tetragonal Mn5SeS4 (I-4m2, no. 119), Se interstitial (Se(i)), in the growth that favours it most by ML-r2SCAN with HSE06 band edges (remark: further charges may be stable) → formation energy with Fermi level at valence band top (charge 0) 1.9 eV
cubic Y3Cu3Sb4 (I-43d, no. 220), O substituting for Sb (O(Sb)), in the growth that favours it most by ML-r2SCAN with HSE06 band edges (remark: further charges may be stable) → formation energy with Fermi level at valence band top (charge 0) 4.1 eV
orthorhombic RbAuSe (Cmcm, no. 63), H at an interstitial site (H(i)), in the growth that favours it most by ML-r2SCAN+rVV10 with HSE06 band edges (remark: further charges may be stable) → formation energy with Fermi level at valence band top (charge 0) 2.2 eV
GaAs (F-43m), Sn on Ga's site, in the growth that favours it most by ML-r2SCAN with HSE06 band edges (remark: further charges may be stable) → formation energy with Fermi level at valence band top (charge 0) 1.0 eV
IrSiS (P21/c), Cl on S's site, in the growth that favours it most by ML-r2SCAN with HSE06 band edges (remark: further charges may be stable) → formation energy with Fermi level at valence band top (charge 0) 2.4 eV
Bi3Mo4O16F (P-1), Bi vacancy, in the growth that favours it most by ML-r2SCAN with HSE06 band edges (remark: further charges may be stable) → formation energy with Fermi level at valence band top (charge 0) 4.7 eV
cubic Mg2Ge (magnesium germanide) (Fm-3m, no. 225), Li substituting for Mg (Li(Mg)), in the growth that favours it most by ML-r2SCAN with HSE06 band edges (remark: further charges may be stable) → formation energy with Fermi level at valence band top (charge 0) 0.3 eV
tetragonal CuGa2AsTe2 (I-4m2, no. 119), Y substituting for Ga (Y(Ga)), in the growth that favours it most by ML-r2SCAN+rVV10 with HSE06 band edges (remark: further charges may be stable) → formation energy with Fermi level at valence band top (charge 0) 1.9 eV
monoclinic Hf2RhIrAs2 (Pm, no. 6), S substituting for As (S(As)), in the growth that favours it most by ML-r2SCAN with HSE06 band edges (remark: further charges may be stable) → formation energy with Fermi level at valence band top (charge 0) 1.9 eV
ScOF (Pmmn), Sm on Sc's site, in the growth that favours it most by ML-r2SCAN+rVV10 with HSE06 band edges (remark: further charges may be stable) → formation energy with Fermi level at valence band top (charge 0) 1.1 eV
LaNd7O12 (C2/c), U on Nd's site, in the growth that favours it most by ML-r2SCAN with HSE06 band edges (remark: further charges may be stable) → formation energy with Fermi level at valence band top (charge 0) 0.9 eV
InAl3As4 (P-43m), Se on As's site, in the growth that favours it most by ML-r2SCAN with HSE06 band edges (remark: further charges may be stable) → formation energy with Fermi level at valence band top (charge 0) 1.5 eV
tetragonal NaMgAs (P4/nmm, no. 129), Na interstitial (Na(i)), in the growth that favours it most by ML-r2SCAN with HSE06 band edges (remark: further charges may be stable) → formation energy with Fermi level at valence band top (charge 0) 1.5 eV
rhombohedral BaZrO3 (barium zirconate) (R-3c, no. 167), Er substituting for Zr (Er(Zr)), in the growth that favours it most by ML-r2SCAN with HSE06 band edges (remark: further charges may be stable) → formation energy with Fermi level at valence band top (charge 0) 1.3 eV
orthorhombic MgCd3Te4 (Amm2, no. 38), vanadium substituting for Mg, in the growth that favours it most by ML-r2SCAN+rVV10 with HSE06 band edges (remark: further charges may be stable) → formation energy with Fermi level at valence band top (charge 0) 1.2 eV
monoclinic CaGeS2 (P2_1/m, no. 11), S interstitial (S(i)), in the growth that favours it most by ML-r2SCAN+rVV10 with HSE06 band edges (remark: further charges may be stable) → formation energy with Fermi level at valence band top (charge 0) 1.7 eV